Surrogate-model predictions

* monoclinic ordered Hf₀.₅Zr₀.₅O₂ (Pc), arsenic–tungsten complex (AsZr–WHf), ordered alloy phase: ML-predicted HSE (remark: shallow levels aren't counted) (0/-) acceptor level above the valence band 3.76 eV